Predictions of a model fitted to DFT:

ML-HSE06 + SOC predicts that an InAsP (P fraction 0.5)/aluminum arsenide heterostructure on a (110) GaAs substrate (remark: this method failed a lab check) has a conduction band offset ΔE<sub>c</sub> (positive if lower in the first layer) of 0.49 eV. ML-r²SCAN predicts that amorphous Bi<sub>0.09</sub>P<sub>0.61</sub>Se<sub>0.3</sub> (remark: a learned potential made the glass) has an ε(0) of 14.9. ML-r²SCAN+rVV10 with HSE06 band edges gives the magnesium iodide (0001)/cubic hafnium oxide (110) heterointerface, lattice match 3 a valence band offset ΔE<sub>v</sub> (positive if lower in the substrate) of -0.40 eV. ML-r²SCAN gives V<sub>4</sub>MnSi<sub>12</sub>Ge (space group P-3m1) a ΔH<sub>f</sub> of -0.24 eV per atom. ML-r²SCAN gives a neutral N vacancy in OZr5N3 (space group Cmmm) (N-rich) a defect formation enthalpy ΔH<sub>f</sub> of 3.57 eV. ML-RPBE gives Os<sub>3</sub>Ti<sub>2</sub>Si (201) (space group Cmmm) a RPBE-calculated oxygen adsorption energy ΔE_O* of -1.35 eV. ML-HSE gives In<sub>3</sub>Cr<sub>4</sub>YB<sub>8</sub>O<sub>24</sub> (space group P-1) an optical dielectric constant of 3.60. an ML model of a dielectric-dependent hybrid + SOC predicts that a KTa<sub>0.5</sub>Nb<sub>0.5</sub>O<sub>3</sub>/Ba<sub>0.5</sub>Pb<sub>0.5</sub>Hf<sub>0.75</sub>Ti<sub>0.25</sub>O<sub>3</sub> heterostructure on a (001) LaInO<sub>3</sub> substrate (remark: this method failed a lab check) has a valence band offset ΔE<sub>v</sub> (positive if lower in the second layer) of -0.35 eV. ML-HSE predicts that MnMgY<sub>2</sub>O<sub>6</sub> (space group C2/m) has an optical dielectric constant of 4.51. ML-r²SCAN predicts that BiGaMg<sub>2</sub> (102) (space group P4/mmm) has a work function Φ of 3.81 eV. ML-r²SCAN predicts that Tl<sub>2</sub>BiLa<sub>2</sub>O<sub>3</sub>PTe (space group Pm) (temperature: 300) has a direction-averaged phonon thermal conductivity of the isotopically pure crystal at 300 K from the Boltzmann transport equation with r2SCAN of 1.26 W/m·K. ML-HSE predicts that double perovskite ScCa<sub>2</sub>SbO<sub>6</sub> has an estimated E<sub>g</sub> of 5.84 eV. ML-r²SCAN with HSE06's shift predicts that amorphous Ge<sub>0.37</sub>Zn<sub>0.37</sub>Al<sub>0.26</sub>O<sub>1.5</sub> (remark: a learned potential made the glass; this method failed a lab check) has an estimated optical gap E<sub>opt</sub> from Tauc extrapolation of 3.69 eV. ML-r²SCAN with HSE06 band edges predicts that a Mg vacancy (V<sub>Mg</sub>) in ordered Mg<sub>0.25</sub>Cd<sub>0.75</sub>Se (space group Fmm2) (in the growth limit that most favours this defect) (remark: further charges may be stable) has a midgap formation energy of 1.77 eV. ML-r²SCAN+rVV10 predicts that MgKBr<sub>3</sub> (010) (space group Cmcm) has an ionization potential of 6.09 eV. ML-r²SCAN+rVV10 gives Pd<sub>4</sub>Se(001) on top of Bi<sub>2</sub>In<sub>4</sub>S<sub>9</sub>(100) (remark: this method failed a lab check) a W<sub>sep</sub> of 1.59 J m-2. ML-HSE gives Al vacancy in SrAl2Ge2O8 (space group P-3) (remark: further charges may be stable) a (0/+1) defect level above the top of the valence band of 1.94 eV. ML-r²SCAN predicts that Cu<sub>3</sub>Fe<sub>4</sub> (11-1) (space group C2/m) has a work function Φ of 4.26 eV. ML-r²SCAN+rVV10 gives amorphous Bi83Mo17 oxide (remark: a learned potential made the glass) an energy of formation of -1.54 eV per atom. ML-r²SCAN+rVV10 predicts that SnGe<sub>2</sub>Pb<sub>21</sub>Se<sub>8</sub>S<sub>16</sub> (space group Fm-3m) has a modulus of rigidity of 30.9 GPa. ML-r²SCAN with hybrid band edges predicts that amorphous Nb<sub>0.5</sub>Sc<sub>0.5</sub>O<sub>1.22</sub>N<sub>0.52</sub> in contact with gallium nitride (remark: a learned potential made the glass; this method failed a lab check) has a ΔE<sub>c</sub> (insulator minus the semiconductor) of 0.44 eV. ML-r²SCAN+U gives SnNi<sub>24</sub>Zn<sub>11</sub>O<sub>36</sub> (space group Cmmm) a ΔH<sub>f</sub> of -1.33 eV per atom. ML-r²SCAN predicts that PtBa<sub>4</sub> (space group Pm-3m) has a bulk modulus of 14.3 GPa. ML-r²SCAN with hybrid band edges gives amorphous Al<sub>2</sub>Ti<sub>2</sub>O<sub>7</sub> in contact with 1L-WS<sub>2</sub> (remark: a learned potential made the glass; this method failed a lab check) a ΔE<sub>c</sub> (insulator minus the semiconductor) of 0.58 eV. ML-r²SCAN with HSE06 band edges predicts that VIr on AlGaN<sub>2</sub>(000-1) (remark: this method failed a lab check) has an n-type Schottky barrier of 1.55 eV. ML-r²SCAN+rVV10 predicts that Bi(0001) on LaAlO3(10−10) (rhombohedral perovskite structure) (remark: this method failed a lab check) has a W<sub>sep</sub> of 0.35 J m-2. ML-r²SCAN with HSE06 band edges predicts that a Co-on-S antisite defect (Co<sub>S</sub>) in CoAgS<sub>2</sub> (space group R3m) (remark: further charges may be stable) has a (0/+1) defect level above the top of the valence band of 0.74 eV. ML-r²SCAN+rVV10 gives CdAg<sub>2</sub>SiS<sub>4</sub> (space group Pc) an effective mass (holes) of 1.60 m₀. ML-r²SCAN with HSE06 band edges predicts that Ru<sub>2</sub>B<sub>3</sub> on zinc telluride (110) (remark: this method failed a lab check) has an n-type Schottky barrier of 0.95 eV. ML-r²SCAN gives amorphous SiO<sub>2</sub>/HfO<sub>2</sub> with a mixed-oxide dipole layer (75% Ho, 25% Lu) (remark: a learned potential made the glass; this method failed a lab check; the HfO2 is largely crystalline) a threshold voltage shift of -0.314 V. ML-r²SCAN+rVV10 with HSE06 band edges gives 1L-BiOBr on a nickel(111) electrode (remark: this method failed a lab check) an n-type Schottky barrier of -0.49 eV. ML-r²SCAN+U gives CuTa2O6 (space group Cmmm) (remark: without LO-TO splitting) a highest optical phonon frequency at Γ of 883 cm^-1.